Compound	Space group	System	Method	Work function φ [eV]
tetragonal Cu2DySi2	I4/mmm	(001) face	ML-r2SCAN meta-GGA	3.15
tetragonal Ni2Rh	I4/mmm	(001) face	ML-DFT-LDA	5.02
monoclinic Sn13Sr3	C2	(101) face	ML-r2SCAN meta-GGA	3.82
Pt3Ag2Zn4	P-4m2	(001) surface	ML-r2SCAN+rVV10	4.34
orthorhombic IrRuZn6	Cmcm	(011) face	ML-r2SCAN meta-GGA	4.32
DyPd2Ga	P3	(11-21) surface	ML-r2SCAN meta-GGA	3.87
tetragonal GaIrPdZr	I-4m2	(116) face	ML-r2SCAN meta-GGA	4.15
Mn3Co	Pmmm	(111) surface	ML-r2SCAN meta-GGA	4.48